compound; space group; theory; remark; result
HfInIrRh; I4̄m2; ML-DFT-r2SCAN; -; resistivity times mean free path 16.9 ×10⁻¹⁶ Ω m²
amorphous 58.2TiO₂–36HfO₂–5.8Nb₂O₅ (mol%); -; ML-r2SCAN+rVV10; a learned potential made the glass; mean coordination of the cations 5.96
IrLa₂Zn₂; Pm; ML-DFT-r2SCAN; -; least unscreened plasma energy over polarisations 2.60 eV
CrNbO₆Ti; P4̄2₁m; ML-DFT-r2SCAN; -; largest longitudinal g 6 mV m/N
Sc4Co2Ni4Pd3N3; Cm; ML-DFT-r2SCAN; -; mean sound speed 3.52 km/s
BaMo₂O₇; P2₁; ML-r2SCAN shifted to the HSE06 gap; -; efficiency of an ideal solar cell 0.5 μm thick by direct absorption 0.0 %
GaAs₁₋ₓSbₓ (x = 0.9375)–In₀.₁₈₇₅Al₀.₈₁₂₅As₀.₉₃₇₅Sb₀.₀₆₂₅ heterointerface on AlP(001); -; ML-HSE06 + SOC; -; predicted second layer's gap 1.31 eV
AgGaMgTe₃; Cm; ML-r2SCAN+rVV10 and r2SCAN; -; largest clamped film e31f 0.129 C/m²
CaCoAs2; Cmcm; ML-DFT-r2SCAN; -; volume 18.5 Å³ per atom
Ni₂₃Ta₃VY₂₈Zn₇; P1; ML-DFT-r2SCAN; -; cohesive energy with spin-orbit coupling 4.48 eV/atom
Ba2Ni2Pd; R-3m; ML-r2SCAN+rVV10; -; log moment slope with log volume 0.01
Ga₈SSe₆Sn; Cc; ML-DFT-HSE06; -; electronic polarisability 64.3 Å³ per formula unit